Q: What does ML-r²SCAN give for crystalline W$_3$Pt on an a-HfSiO$_4$ substrate (remark: a learned potential made the glass; this method failed a lab check)?
A: The effective work function is 4.59 eV.

Q: What does ML-r2SCAN+rVV10 give for melt-quenched amorphous silicon aluminum oxynitride (Si$_{0.74}$Al$_{0.26}$O$_{1.383}$N$_{0.324}$) (remark: a learned potential made the glass)?
A: The density is 2.57 g/cm³.

Task: estimate the ML-r2SCAN with hybrid band edges result for a-Ti$_{0.8}$Ta$_{0.2}$O$_{2.1}$/4H-SiC (remark: a learned potential made the glass; this method failed a lab check).
Answer: electron barrier -0.26 eV

Q: What does ML-r2SCAN+rVV10 give for melt-quenched amorphous Si$_{0.48}$Sr$_{0.41}$Ba$_{0.11}$O$_x$ (remark: a learned potential made the glass)?
A: The Young's modulus is 60 GPa.